Machine-learning estimates, not calculations

formula	space group	case	method	migration barrier [eV]
hexagonal SiC	P63mc	migration of the I interstitial, 4H, charge state +1	estimated r²SCAN	1.78
tetragonal HfSiO4	I41/amd	migration of the Ta interstitial, zircon-type, charge state +3	ML-HSE	0.72
ZrN	Fm-3m	S migration by the vacancy mechanism, rock-salt, on Zr's site, paired with a vacancy of Zr	surrogate r²SCAN	3.37
ZnS	F-43m	Re migration by the interstitial mechanism, zinc-blende, charge 0	ML-predicted r²SCAN	1.03
tetragonal zirconium oxide ZrO2	P42/nmc	migration of the As interstitial, tetragonal, charge state +1	surrogate r²SCAN	1.42
HfO2	Pca21	Cd migration by the interstitial mechanism, polar orthorhombic, charge 0	ML-estimated r²SCAN	1.46
Al	-	Al-vacancy-assisted migration of Al-site Ga	estimated r²SCAN	0.77
rhombohedral aluminum oxide Al2O3	R-3c	migration of the Zn interstitial, corundum, charge state 0	ML-predicted r²SCAN	1.32
WSe2	P63/mmc	Ga migration by the interstitial mechanism, bulk 2H, charge +1	estimated HSE	1.43
cubic calcium fluoride CaF2	Fm-3m	migration of the Pt interstitial, fluorite-type, charge state +2	ML-HSE	2.02
magnesium oxide MgO	-	migration of the Sn interstitial, charge state 0	estimated r²SCAN	0.65
GaSb	F-43m	Zr migration by the vacancy mechanism, zinc-blende, on Ga's site, paired with a vacancy of Ga, charge -2	surrogate r²SCAN	1.85
cubic nickel silicide NiSi2	Fm-3m	Si-vacancy-assisted migration of Si-site Zn, fluorite-type	ML-r²SCAN	1.75
cubic indium oxide In2O3	Ia-3	In-vacancy-assisted migration of In-site Na, bixbyite, charge state -5	ML-estimated HSE	1.91
Cu	-	Cu-vacancy-assisted migration of Cu-site Sc	ML-predicted r²SCAN	0.82
aluminum arsenide AlAs	-	As-vacancy-assisted migration of As-site I, charge state +3	ML-predicted HSE	2.67
aluminum nitride AlN	-	migration of the Mn interstitial, charge state 0	estimated r²SCAN	1.19
indium phosphide InP	-	migration of the Au interstitial, charge state +1	ML-HSE	0.66
cubic yttrium aluminum oxide Y3Al5O12	Ia-3d	migration of the Re interstitial, garnet, charge state +2	ML-r²SCAN	1.38
zinc selenide ZnSe	-	migration of the Fe interstitial, charge state +3	ML-estimated HSE	0.92
tetragonal strontium titanium oxide SrTiO3	I4/mcm	migration of the Bi interstitial, tetragonal, charge state +3	estimated HSE	1.52
hexagonal Si3N4	P63/m	migration of the B interstitial, β-phase, charge state +3	surrogate r²SCAN	0.71
tetragonal tin oxide SnO2	P42/mnm	O-vacancy-assisted migration of O-site C, rutile, charge state +2	ML-r²SCAN	2.14
tetragonal titanium oxide TiO2	I41/amd	O-vacancy-assisted migration of O-site P, anatase, charge state +1	ML-HSE	2.13